Rough figures, taken from calculations and perturbed at random

Compound, Symmetry, System, Theory, Result
AlAs, F-43m, "P on the As site paired with a As vacancy, q = -1, zinc-blende", approximate r2SCAN, diffusion barrier (in all three dimensions) 2.73 eV
HfSiO4, -, "interstitial Ar atoms, q = 0, zircon-type", approximate r2SCAN, migration energy (along [0 0 1]) 0.37 eV